Surrogate-model predictions

At the surrogate r2SCAN+rVV10 level, TaN(10-10) [P-6m2] covered by Ir2P(110) shows a W_sep of 2.35 J/m². At the surrogate r2SCAN+rVV10 level, Pnma PdSi(111) on R-3m PtCoO2(01-12) shows a W_sep of 2.69 J/m². According to surrogate r2SCAN+rVV10, R-3m Ti5Al2C3(0001) on R-3m NaYS2(10-14) (remark: this method failed a lab check: work of separation) has a W_sep of 1.58 J/m². At the surrogate r2SCAN+rVV10 level, Pm-3m NdZn(110) on Ibam Ti6Ge5(110) shows a W_sep of 2.52 J/m². At the surrogate r2SCAN+rVV10 level, Co(0001) on Ta-ended Ta2N(0001) (ε-Fe2N structure) (remark: this method has passed no lab check, and failed one on pairs that react) shows a W_sep of 5.68 J/m². At the surrogate r2SCAN+rVV10 level, Ca3GeO(110) covered by Mo3Ga(111) (remark: this method failed a lab check: work of separation) shows a W_sep of 2.12 J/m². According to surrogate r2SCAN+rVV10, LaCuO3(11-20) covered by YbSi2(10-11) has a W_sep of 4.36 J/m². At the surrogate r2SCAN+rVV10 level, TaN(10-10) [P-6m2] covered by PtSn(10-11) shows a W_sep of 1.43 J/m². According to surrogate r2SCAN+rVV10, AlF3(01-12) covered by LaPb3(100) (remark: this method failed a lab check: work of separation) has a W_sep of 0.75 J/m². According to surrogate r2SCAN+rVV10, F-43m TiCoSb(110) on I-42d CuInSe2(101) has a W_sep of 1.44 J/m². At the surrogate r2SCAN+rVV10 level, LaSF(101) covered by PbClF(001) shows a W_sep of 0.72 J/m². At the surrogate r2SCAN+rVV10 level, HfMo2(110) covered by Ir(110) shows a W_sep of 6.88 J/m². According to surrogate r2SCAN+rVV10, Fm-3m Cu(111) on Im-3m Li(110) has a W_sep of 2.07 J/m². According to surrogate r2SCAN+rVV10, Y2Ti2O7(100) covered by TaON(100) has a W_sep of 1.88 J/m². According to surrogate r2SCAN+rVV10, ZnGeN2(100) covered by Ta2C(0001) (remark: this method failed a lab check: work of separation) has a W_sep of 4.09 J/m². According to surrogate r2SCAN+rVV10, a CuPd(110)/MoO2(−101) stack (remark: this method has passed no lab check, and failed one on pairs that react) has a W_sep of 1.2 J/m². At the surrogate r2SCAN+rVV10 level, F-43m CdSe(110) on P4/nmm BaHBr(001) shows a W_sep of 0.25 J/m². At the surrogate r2SCAN+rVV10 level, V2C(110) covered by Ni2Ge(100) shows a W_sep of 4.55 J/m². At the surrogate r2SCAN+rVV10 level, TaNi2(001) covered by CuS(0001) shows a W_sep of 3.04 J/m². At the surrogate r2SCAN+rVV10 level, Ag5SbS4(110) covered by MgB4(100) shows a W_sep of 0.83 J/m². At the surrogate r2SCAN+rVV10 level, Fm-3m ZrN(100) on R-3m HgIn(11-20) shows a W_sep of 1.31 J/m². At the surrogate r2SCAN+rVV10 level, CsCl(100) covered by W2B(001) (remark: this method failed a lab check: work of separation) shows a W_sep of 0.91 J/m². At the surrogate r2SCAN+rVV10 level, PtSb(10-11) covered by ThTe(110) shows a W_sep of 2.47 J/m². According to surrogate r2SCAN+rVV10, KAlF4(102) covered by LiNbO2(0001) has a W_sep of 0.66 J/m².